These calculated values have been blurred a little, so none is exact

We ran approximate HSE06 on a complex of S at an O site and an extra, interstitial Li atom in monoclinic HfO2 (P21/c) (remark: some electrons of S_O–Li_i(0) may be the host's own; a level of S_O–Li_i may be missing) and found that its +1/0 level, VBM-referenced is 5.71 eV.